1. AlMg₃LiTeSe₄ (R3̄m, #166): ML-r2SCAN+rVV10 and r2SCAN hole polaron binding 73 meV
2. AlOF (R-3): ML-r2SCAN hole polaron binding 493 meV
3. VNaP₂S₆ (Fdd2, #43): ML-r2SCAN+rVV10 and r2SCAN hole polaron binding 79 meV
4. CuCrRb₃Fr₃O₁₆ (P2₁/m, #11): ML-r2SCAN hole polaron binding 209 meV